A fitted model's guesses for materials that may not exist (not calculations).

With ML-r²SCAN+U, we obtain for monoclinic Zn$_{16}$In$_7$BO$_{32}$ in C2 a bulk modulus of 144 GPa.
Calculations on triclinic Rh$_4$CoIn$_5$ in P-1 with ML-DFT-r2SCAN yield a bulk modulus of 151 GPa.
Calculations on Ba5Al5O14 in C2/m with ML-r²SCAN+U yield a bulk modulus of 81 GPa.
With ML-r²SCAN+rVV10, we obtain for trigonal LiWS$_2$ in P-3m1 a bulk modulus of 86 GPa.
With ML-DFT-r2SCAN, we obtain for BaIrTeTiO6 in R3 a bulk modulus of 82 GPa.
Calculations on Co16In7BO32 in C2 with ML-r²SCAN+U yield a bulk modulus of 184 GPa.
Calculations on HfInCuGe2S5 in Cmcm with ML-DFT-r2SCAN yield a bulk modulus of 41.9 GPa.
Calculations on Ag2Ir12Ru in Fdd2 with ML-DFT-r2SCAN yield a bulk modulus of 304 GPa.